| Compound | Symmetry | Case | Theory | Remark | Result |
|---|---|---|---|---|---|
| trigonal FeGa30ScAs32 | P3m1 | - | ML-HSE06 | - | estimated bandgap energy 0.98 eV |
| Bi2GeO5(100)/AlInP2(001) [zincblende (100)], fit 2 | - | - | ML-r2SCAN+rVV10 | this method failed a lab check | work of separation (WoS) 1.14 J/m2 |
| monoclinic LiCa3ZnSb3O12 | Cc | (130) facet | ML-r2SCAN | - | surface energy γ 1.36 J/m2 |
| trigonal MgSr2H6 | P-3m1 | - | ML-r2SCAN+rVV10 | - | K_0 47.0 GPa |
| Si with an amorphous Nb0.5Y0.5O1.71N0.19 overlayer | - | - | ML-r2SCAN with hybrid band edges | a learned potential made the glass; this method failed a lab check | conduction band discontinuity ΔE_c (positive if higher in the insulator) 0.54 eV |
| monoclinic Ti2Li3NaO6 | C2/m | - | ML-r2SCAN+U, with HSE06's ε∞ | - | static dielectric constant ε_0 32.1 |
| film of Ga(010) on Ti-ended Ti5Si3(10−11) | - | - | ML-r2SCAN+rVV10 | this method failed a lab check | interfacial cleavage energy 2.83 J/m2 |
| cubic Mn9Sc9C2N | Fd-3m | - | ML-PBEsol | - | formation energy from the elements -0.38 eV/atom |